- Ca1 Ce1 K2 Se4 in Ibam: ML-r2SCAN+rVV10 energy of the next conduction band above the lowest one 0.00 eV